The following values are all machine-learning estimates of the named functional's results, rather than calculations or measurements. Some random noise has been added.

The energy of segregation (dopant at the optimal interface site minus dopant in the semiconductor) obtained with estimated r2SCAN for the B_Si substitutional defect at the junction of Al (fcc) and SiGe(001) (remark: an idealized interface) is -0.07 eV.
Property: interface segregation energy (lowest-energy interface site minus semiconductor bulk site); system: one Co atom in an interstitial position at an interface site in the Cd/Si(110) stack (remark: an idealized interface); estimated r2SCAN value: -1.0 eV.
If estimated r2SCAN is used for an interstitial S atom at an interface site in the ScIr (relaxed from COD 1537629)/Si(111) stack (remark: an idealized interface), the resulting bulk-to-interface segregation energy is -3.2 eV.
The estimated r2SCAN data give the segregation energy for the Au (fcc)/Si(001) heterointerface hosting one Co atom in an interstitial position (remark: an idealized interface) as -0.8 eV.
If you need the segregation energy (negative when the best interface site is more stable than a site inside the semiconductor) for substitutional Mg where IrSi (MnP type) meets SiGe(001) (remark: an idealized interface), estimated r2SCAN gives about -2.3 eV.
In this work, the best-site segregation energy for interstitial vanadium placed at the W-on-Si(110) interface (remark: an idealized interface) at the estimated r2SCAN level is -1.8 eV.
Within the estimated r2SCAN approximation, the segregation energy (energy change on moving the dopant from inside the semiconductor to its most stable interface site) for a single H interstitial at the ScGe/Si(001) interface (remark: an idealized interface) takes the value about -1.3 eV.
Estimated best-site segregation energy (interface minus semiconductor interior) for the CoSi2 (fluorite type)/Si(110) interface with an extra Cu atom between lattice sites (remark: an idealized interface) (estimated r2SCAN): -1.2 eV.
Density functional theory with estimated r2SCAN puts the segregation energy per atom (most stable interface position minus a position inside the semiconductor) for the Ta3Sn/Si(110) interface with interstitial Zr (remark: an idealized interface) at -2.84 eV.
Using estimated r2SCAN, we find that the segregation energy (negative when the best interface site is more stable than a site inside the semiconductor) for an extra C atom between lattice sites at the junction of LaSi and Ge(001) (remark: an idealized interface) is about -3.17 eV.
